Properties predicted by machine learning for possibly hypothetical materials

At the ML-DFT-r2SCAN level, monoclinic OSc2Se2 in No. 12 shows an elastic modulus (E) of 92 GPa.
According to ML-r2SCAN+rVV10, Ba6Se5S in C2/m has an elastic modulus (E) of 60 GPa.
According to ML-DFT-r2SCAN, fluorite-type holmium dihydride has an elastic modulus (E) of 148 GPa.
At the ML-DFT-r2SCAN level, K2PbBe2F8 in R-3m shows an elastic modulus (E) of 60 GPa.